Estimated by a model fitted to DFT

fcc Pt(110) with a tetragonal Pd4S(110) overlayer by ML-r²SCAN+rVV10 => ideal work of separation 3.6 J/m^2
P6/mmm HfB2(11-20) on Fd-3m LaNi2(100) by ML-r²SCAN+rVV10 => ideal work of separation 4 J/m^2
tetragonal CaHCl(001) with a fcc Pb(100) overlayer by ML-r²SCAN+rVV10 (remark: this method failed a lab check: work of separation) => ideal work of separation 0.2 J/m^2
orthorhombic NiSi(011) with a tetragonal Mn2Au(001) overlayer by ML-r²SCAN+rVV10 => ideal work of separation 3.3 J/m^2
tetragonal KInTe2(100) with a cubic FeCo(110) overlayer by ML-r²SCAN+rVV10 (remark: this method failed a lab check: work of separation) => ideal work of separation 1.4 J/m^2
hexagonal YB2(10-11) with a cubic ThN(100) overlayer by ML-r²SCAN+rVV10 => ideal work of separation 1.7 J/m^2
cubic SrF2(111) with a tetragonal ScVO4(100) overlayer by ML-r²SCAN+rVV10 => ideal work of separation 0.8 J/m^2
cubic perovskite-type KTaO3(110) with an In(101) overlayer by ML-r²SCAN+rVV10 (remark: this method failed a lab check: a work of adhesion's change between two substrates) => ideal work of separation 0.6 J/m^2
perovskite LaRhO3(100) with a cubic CoSi2(110) overlayer by ML-r²SCAN+rVV10 (remark: this method failed a lab check: work of separation) => ideal work of separation 3.8 J/m^2
R-3m PtCoO2(01-12) on Fm-3m Au(100) by ML-r²SCAN+rVV10 => ideal work of separation 1.7 J/m^2
Pa-3 RuS2(100) on Pm-3m KMgH3(100) by ML-r²SCAN+rVV10 => ideal work of separation 0.9 J/m^2
Cmcm NiB(010) on I4/mcm Hf2Si(001) by ML-r²SCAN+rVV10 => ideal work of separation 4.6 J/m^2
cubic BaNbO3(100) with a hexagonal WB2(0001) overlayer by ML-r²SCAN+rVV10 => ideal work of separation 2.9 J/m^2
orthorhombic Co2Si(001) with a tetragonal MnAl(201) overlayer by ML-r²SCAN+rVV10 => ideal work of separation 3.8 J/m^2
cubic Pd16S7(110) with an orthorhombic Pd7Se4(010) overlayer by ML-r²SCAN+rVV10 => ideal work of separation 2.2 J/m^2
P42/mnm TaO2(110) on Cmcm ScGe(111) by ML-r²SCAN+rVV10 => ideal work of separation 1.3 J/m^2
L12 NbRh3(110) with a cubic HfB12(110) overlayer by ML-r²SCAN+rVV10 => ideal work of separation 5.1 J/m^2
Fm-3m SrCl2(111) on P-3m1 SnS2(0001) by ML-r²SCAN+rVV10 => ideal work of separation 0.2 J/m^2
Ca(001) on Si-ended Mo5Si3(110) (W5Si3 structure) by ML-r²SCAN+rVV10 (remark: this method has passed no lab check, and failed one on pairs that react) => ideal work of separation 2.2 J/m^2
hexagonal Re(10-11) with a cubic ZrN(100) overlayer by ML-r²SCAN+rVV10 => ideal work of separation 3.3 J/m^2
Fm-3m Th(111) on I4/mmm WSi2(001) by ML-r²SCAN+rVV10 => ideal work of separation 3.6 J/m^2
hexagonal K3Sb(0001) with a MAX-phase Ti2AlN(0001) overlayer by ML-r²SCAN+rVV10 (remark: this method failed a lab check: work of separation) => ideal work of separation 0.8 J/m^2
cubic Ar(100) with an orthorhombic HfSi(210) overlayer by ML-r²SCAN+rVV10 (remark: this method failed a lab check: work of separation) => ideal work of separation 0.2 J/m^2
fcc Th(111) with a rhombohedral Ni3Se2(10-11) overlayer by ML-r²SCAN+rVV10 => ideal work of separation 2.7 J/m^2
orthorhombic Ag2BaSnSe4(001) with an antiperovskite K3AuO(110) overlayer by ML-r²SCAN+rVV10 => ideal work of separation 0.4 J/m^2
C15 MgCu2(111) with a hexagonal NbSi2(0001) overlayer by ML-r²SCAN+rVV10 => ideal work of separation 4.2 J/m^2
orthorhombic IrGe(001) with an orthorhombic HfSi(110) overlayer by ML-r²SCAN+rVV10 => ideal work of separation 3.2 J/m^2
I4/mcm Ta2B(211) on I4/mmm Ba3In2O6(001) by ML-r²SCAN+rVV10 (remark: this method failed a lab check: work of separation) => ideal work of separation 2 J/m^2
trigonal Pr2O2S(01-11) with a cubic MgSe(100) overlayer by ML-r²SCAN+rVV10 => ideal work of separation 0.9 J/m^2
aluminium diboride-type YB2(10−11) with a Ga(010) overlayer by ML-r²SCAN+rVV10 (remark: this method has passed no lab check, and failed one on pairs that react) => ideal work of separation 2.4 J/m^2
cubic HfPdSn(100) with a zinc-blende BeTe(100) overlayer by ML-r²SCAN+rVV10 => ideal work of separation 1.5 J/m^2
cubic Co2MnSi(110) with a B2 PrMg(100) overlayer by ML-r²SCAN+rVV10 => ideal work of separation 3.1 J/m^2